Learned estimates of DFT results for possibly hypothetical materials (not calculations)

When ScIr on InP(110) is calculated with ML-r2SCAN, the interface energy is 0.30 J/m².
We ran ML-r2SCANh on InBaSb (space group Ccc2) and found that its predicted band-gap energy is 0.44 eV.
We ran ML-r2SCAN+rVV10 on Na2CaYbSb2 (space group P-4m2) and found that its electron effective mass m* is 0.59 m_0.
We ran ML-r2SCAN+rVV10 with HSE06 band edges on PdSi (101) (Pnma)/AlGaAs$_{2}$ (001) (P$\bar{4}$m2) [zincblende (100)] (remark: this method failed a lab check) and found that its electron Schottky barrier is 1.05 eV.
We ran ML-r2SCAN on an AlZn$_{6}$Cu$_{2}$(110) slab (space group C2/m) and found that its surface energy σ is 1.02 J/m².
We ran ML-r2SCAN on a learned potential's paths on Zr migration by the vacancy mechanism in YZrAs (space group P4/nmm) (path: the easiest) and found that its migration barrier is 1.64 eV.
When AgIn$_{2}$Ge$_{2}$Te$_{8}$ (space group P2$_{1}$/c) is calculated with ML-r2SCAN+rVV10, the predicted band-gap energy is 0.00 eV.
When AgCd$_{3}$Al$_{2}$TeO$_{9}$ (space group P1) is calculated with ML-HSE06, the ε(0) is 13.3.
When melt-quenched amorphous Ta$_{0.51}$Mg$_{0.23}$Al$_{0.19}$Y$_{0.07}$O$_{1.89}$ is calculated with ML-r2SCAN (remark: a learned potential made the glass), the energy of formation (E$_{form}$) is -3.03 eV atom⁻¹.
When a dilute Zr solute in Ca (space group Im-3m) is calculated with ML-r2SCAN, the heat of solution ΔH$_{sol}$ from the pure element is 1.13 eV.
We ran ML-r2SCAN on CaLu2O4 (space group Pnma) (at 300 K) and found that its isotopically pure κ$_{ph}$ is 3.3 W m⁻¹ K⁻¹.
When Al$_{3}$Sc (111) bonded to GaPO$_{4}$ (01$\bar{1}$2) (berlinite type) is calculated with ML-r2SCAN+rVV10 (remark: this method failed a lab check), the ideal work of separation is 1.25 J/m².
We ran ML-r2SCAN on Pt$_{3}$Ni$_{3}$Co$_{4}$Fe$_{6}$ (space group Immm) and found that its predicted band-gap energy is 0.00 eV.
When CoLa$_{3}$Si$_{2}$ (space group Pnma) is calculated with ML-r2SCAN, the shear modulus μ is 26.5 GPa.
When largely disordered Zr3Pt on amorphous Al2O3 with 7 O/nm² between them is calculated with ML-r2SCAN (remark: a learned potential made the glass; this method failed a lab check), the eWF is 3.51 eV.
We ran ML-r2SCAN on the interface between largely disordered CdSc and a-HfO$_{2}$ (remark: a learned potential made the glass) and found that its rigid work of separation is 3.56 J/m².